Surrogate-model predictions

We ran surrogate hybrid DFT (HSE06) on Mg on Hf's site next to Ti on Zr's site in HfZrO4 (Pc) (an ordered alloy) (remark: shallow levels aren't counted) and found that its charge-state transition level (-4/-3) referenced to the VBM is 5.47 eV.
We ran ML-predicted hybrid DFT (HSE06) on Be substituting for Si next to vanadium substituting for C in 4H-silicon carbide (remark: shallow levels aren't counted) and found that its charge-state transition level (-1/0) referenced to the VBM is 1.3 eV.